Predictions of a model fitted to DFT for possibly hypothetical materials:

According to ML-DFT (r2SCAN), AlSi₂Ni₇Ge₂Pd₂ (P4/mmm) has a plasma frequency ω_p of 4.33 eV.

At the ML-DFT (r2SCAN) level, La₂NiSi₂ (P4/mbm) shows a plasma frequency ω_p of 2.36 eV.

At the ML-DFT (r2SCAN) level, AlZr₂SiTe₂ (P4̄m2) shows a plasma frequency ω_p of 3.41 eV.

According to ML-DFT (r2SCAN), HfIrCu (Imma) has a plasma frequency ω_p of 4.06 eV.

At the ML-DFT (r2SCAN) level, Zr3TaGa2Fe6 (P4/mmm) shows a plasma frequency ω_p of 2.94 eV.

According to ML-DFT (r2SCAN), Pd₇Pt₂Fe₂ (Imm2) has a plasma frequency ω_p of 4.30 eV.

At the ML-DFT (r2SCAN) level, Co₂Bi₃SbRu₄Pt₆ (P1̄) shows a plasma frequency ω_p of 2.79 eV.

At the ML-DFT (r2SCAN) level, TaNiZn (Cmcm) shows a plasma frequency ω_p of 4.63 eV.

At the ML-DFT (r2SCAN) level, Y₂MgGe₂ (Pmn2₁) shows a plasma frequency ω_p of 2.10 eV.

According to ML-DFT (r2SCAN), La6Hf4C3S3N (Cm) has a plasma frequency ω_p of 2.23 eV.

At the ML-DFT (r2SCAN) level, Ba4Sr4AlCu4Pd3 (Cmcm) shows a plasma frequency ω_p of 1.96 eV.

At the ML-r²SCAN, from the Fermi surface level, Au₈Zn₂Al (C2/m) shows an average plasma frequency ω_p of 6.83 eV.

At the ML-DFT (r2SCAN) level, YW2Si2C (P4/mmm) shows a plasma frequency ω_p of 4.13 eV.

At the ML-DFT (r2SCAN) level, La2AlGe3 (Imm2) shows a plasma frequency ω_p of 3.89 eV.

According to ML-DFT (r2SCAN), La₃Ir₄Sb₄ (Immm) has a plasma frequency ω_p of 2.60 eV.

At the ML-DFT (r2SCAN) level, Y₄MnN₄ (R3̄m) shows a plasma frequency ω_p of 2.05 eV.

According to ML-DFT (r2SCAN), Gd₂Ru₂C₃ (P2₁/c) has a plasma frequency ω_p of 2.09 eV.

According to ML-DFT (r2SCAN), Y2Au3Si5 (Ibam) has a plasma frequency ω_p of 3.49 eV.

At the ML-DFT (r2SCAN) level, MgAg₄Ga (P4/mmm) shows a plasma frequency ω_p of 7.59 eV.

At the ML-DFT (r2SCAN) level, Ta2Ru5AlP2 (P4/mbm) shows a plasma frequency ω_p of 3.15 eV.

According to ML-r²SCAN+rVV10, Ag₂Er₃Te₃Se₂ (I4/mmm) has a plasma frequency ω_p of 2.90 eV.

At the ML-DFT (r2SCAN) level, Pd₂AgAu₉ (P4/mmm) shows a plasma frequency ω_p of 6.98 eV.

At the ML-DFT (r2SCAN) level, ScBe₁₃ (Fm3̄c) shows a plasma frequency ω_p of 4.22 eV.

According to ML-DFT (r2SCAN), Pr₅Zn₂Si (Cmmm) has a plasma frequency ω_p of 2.17 eV.